## As2O3 in #12, temperature: 300 K
ML-r2SCAN+rVV10 results
isotopically pure lattice thermal conductivity: 2.11 W/m-K

## lutetium magnesium zirconium sulfide (Lu2MgZrS6) in #12, temperature: 300 K
ML-r2SCAN+rVV10 results
isotopically pure lattice thermal conductivity: 4.1 W/m-K

## Zn2SeS in Pmn21
ML-DFT-r2SCAN results
mean κ_lat at room temperature with no phonon–isotope scattering (r2SCAN phonon BTE): 18.3 W/m-K

## Be3PoTe2 in #36, temperature: 300 K
ML-r2SCAN+rVV10 results
isotopically pure lattice thermal conductivity: 39 W/m-K

## titanium vanadium oxide (Ti2V4O9) in #165, temperature: 300 K
ML-r2SCAN+U results
isotopically pure lattice thermal conductivity: 13.6 W/m-K

## gadolinium ruthenium oxide (GdRuO4) in #15, temperature: 300 K
ML-DFT-r2SCAN results
isotopically pure lattice thermal conductivity: 7.3 W/m-K

## beryllium cadmium zinc sulfide (BeCdZn2S4) in #143, temperature: 300
ML-DFT-r2SCAN results
mean κ_lat at room temperature with no phonon–isotope scattering (r2SCAN phonon BTE): 9.4 W/m-K

## rubidium lithium thorium sulfide (Rb2Li2ThS4) in #12, temperature: 300 K
ML-r2SCAN+rVV10 results
isotopically pure lattice thermal conductivity: 2.05 W/m-K

## Sr2Gd3Cu3BiSe6S3 in #63, temperature: 300 K
ML-r2SCAN+rVV10 results
isotopically pure lattice thermal conductivity: 1.42 W/m-K

## K3TaTl2SiSnTe8 in #2, temperature: 300
ML-r2SCAN+rVV10 results
mean κ_lat at room temperature with no phonon–isotope scattering (r2SCAN phonon BTE): 0.240 W/m-K

## chalcopyrite InGaSb2, temperature: 300 K
ML-r2SCAN+rVV10 results
isotopically pure lattice thermal conductivity: 13.5 W/m-K

## MgZn3TeS3 in #160
ML-r2SCAN+rVV10 results
mean κ_lat at room temperature with no phonon–isotope scattering (r2SCAN phonon BTE): 12.6 W/m-K

## MnCo2TcP6Ir2N6 in R3, at 300 K
ML-DFT-r2SCAN results
isotopically pure lattice thermal conductivity: 26.7 W/m-K

## BeSiAs2 in #122, temperature: 300 K
ML-DFT-r2SCAN results
isotopically pure lattice thermal conductivity: 130 W/m-K

## Cu3Bi2AsS3 in #198
ML-r2SCAN+rVV10 results
mean κ_lat at room temperature with no phonon–isotope scattering (r2SCAN phonon BTE): 0.81 W/m-K

## Li3Ca3B2As5 in #1
ML-DFT-r2SCAN results
mean κ_lat at room temperature with no phonon–isotope scattering (r2SCAN phonon BTE): 1.94 W/m-K